trigonal Ta₂Zn₁₄In₂₃O₃₃(101̄0) slab (space group P3m1, no. 156) / ML-r2SCAN / work function Φ 3.83 eV
RbPaSeS2 (space group P4/mmm) / ML-r2SCAN+rVV10 / m_e* 4.2 m_e
orthorhombic Li₂Al₃Ga₃P₄S₄ (space group Cmc2₁, no. 36) / ML-r2SCAN / G 32.9 GPa
amorphous Ge₀.₁₇As₀.₂₅Te₀.₅₈ / ML-r2SCAN+rVV10 (remark: a learned potential made the glass) / mass density 5.30 g cm⁻³